V(Ba) in Na2BaTiO4 [No. 121] (in the growth environment that most promotes this defect) was studied in ML-r2SCAN+rVV10 with HSE06 band edges (remark: further charges may be stable), where its defect formation energy with EF halfway between the VBM and CBM equals 0.78 eV.
Within ML-r2SCAN with HSE06 band edges, Ag(i) in Li9LaAgAu3S8 [No. 62] (in the growth environment that most promotes this defect) (remark: further charges may be stable) is found to have a defect formation energy with EF halfway between the VBM and CBM of 1.12 eV.
Pb(H) in SrTeO3·H2O [No. 14] (in the growth environment that most promotes this defect) was studied in ML-r2SCAN with HSE06 band edges (remark: further charges may be stable), where its defect formation energy with EF halfway between the VBM and CBM equals 1.56 eV.
Within ML-r2SCAN with HSE06 band edges, V(Zn) in ZnGeP2 [No. 11] (in the growth environment that most promotes this defect) (remark: further charges may be stable) is found to have a defect formation energy with EF halfway between the VBM and CBM of 1.51 eV.
Within an ML model of the study of a defect (r2SCAN, against HSE06's band edges), F(O) in BiNbO4 [No. 52] (remark: further charges may be stable) is found to have a ΔEf of the defect at midgap under optimal growth conditions for its formation of -0.63 eV.
Cu(Zn) in CuZn2InS4 [No. 121] (in the growth environment that most promotes this defect) was studied in ML-r2SCAN with HSE06 band edges (remark: further charges may be stable), where its defect formation energy with EF halfway between the VBM and CBM equals 0.04 eV.
Se(i) in Sb8Se3S9 [No. 2] (in the growth environment that most promotes this defect) was studied in ML-r2SCAN+rVV10 with HSE06 band edges (remark: further charges may be stable), where its defect formation energy with EF halfway between the VBM and CBM equals 1.13 eV.
Br(O) in kotoite (Mg3(BO3)2) (in the growth environment that most promotes this defect) was studied in ML-r2SCAN with HSE06 band edges (remark: further charges may be stable), where its defect formation energy with EF halfway between the VBM and CBM equals 3.06 eV.